Task: estimate the ML-r2SCAN with HSE06 band edges result for a Pd3Sn/gallium antimonide (100) Schottky contact (remark: this method failed a lab check).
Answer: electron barrier height 0.38 eV

Q: What does ML-r2SCAN with HSE06 band edges give for a barium/aluminum nitride (0001) Schottky contact (remark: this method failed a lab check)?
A: The electron barrier height is 1.82 eV.

Task: estimate the ML-r2SCAN with HSE06 band edges result for a niobium monoboride/beryllium telluride (110) Schottky contact (remark: this method failed a lab check).
Answer: electron barrier height 1.62 eV

Q: What does ML-r2SCAN with HSE06 band edges give for a HfGa3/silicon(110) Schottky contact, with Te segregation (remark: this method failed a lab check)?
A: The electron barrier height is 0.27 eV.

Q: What does ML-r2SCAN with HSE06 band edges give for a NbZn3/O-terminated diamond(100) Schottky contact (remark: this method failed a lab check)?
A: The electron barrier height is 3.28 eV.

Q: What does ML-r2SCAN with HSE06 band edges give for a HfGa2/β-Ga2O3(-201) Schottky contact (remark: this method failed a lab check)?
A: The electron barrier height is -0.23 eV.

Q: What does ML-r2SCAN with HSE06 band edges give for MgRh on GaN(0001) (remark: this method failed a lab check)?
A: The electron barrier height is 1.27 eV.

Q: What does ML-r2SCAN with HSE06 band edges give for a platinum monobismuthide/aluminum antimonide (001) Schottky contact (remark: this method failed a lab check)?
A: The electron barrier height is 0.99 eV.